| Crystal | Functional | Gibbs energy of GB segregation [eV] |
|---|---|---|
| Ru in the Al matrix (T = 550 K) | ML-r²SCAN | -0.48 |
| Te in the Cu matrix (T = 900 K) | ML-r²SCAN | -0.91 |
| Tl in the Cu matrix (T = 750 K) | ML-r²SCAN | -0.73 |
| F in the Ta matrix (T = 650 K) | ML-r²SCAN | -1.42 |